Predictions of a model fitted to DFT for possibly hypothetical materials (not calculations):

C13H10O4S2 [P21/m] / ML-HSE / estimated energy band gap 3.06 eV
NiSe2 [Pa-3] / ML-DD-RSH-CAM with spin-orbit coupling / estimated energy band gap 1.44 eV
BaAc2H8 [Immm] / ML-HSEsol / estimated energy band gap 2.51 eV
Si6O11(Ti4H10N2)(OH)2 [C2/c] / ML-HSE / estimated energy band gap 2.67 eV
Mn3SnO8 [P1] / ML-HSE / estimated energy band gap 2.78 eV
NH4La(C2O4)2 [P21/c] / ML-DD-r2SCANH with spin-orbit coupling / estimated energy band gap 7.05 eV
KCr2InS4 [P2/m] / ML-HSE / estimated energy band gap 0.20 eV
Gd2Hf2Se5S2 [I4/mmm] / ML-HSE / estimated energy band gap 1.09 eV
Sc2Al3GaSi4 [I-4] / ML-HSE / estimated energy band gap 0.00 eV
ZnB2S4 [P-42m] / ML-HSE / estimated energy band gap 3.15 eV
AgCdSeI [P3m1] / ML-QSGW / estimated energy band gap 2.54 eV
Cs4Sn2Br3Cl9 [Amm2] / ML-G0W0 with spin-orbit coupling / estimated energy band gap 4.81 eV
K2ZnV2O7 [P42/mnm] / ML-HSE / estimated energy band gap 4.91 eV
Li7Cd5GaGe3O16 [P1] / ML-HSE / estimated energy band gap 3.55 eV
K2Mn12O23 [P3m1] / ML-HSE / estimated energy band gap 0.80 eV
Ca2LaTaO6 [P-1] / ML-HSE / estimated energy band gap 5.45 eV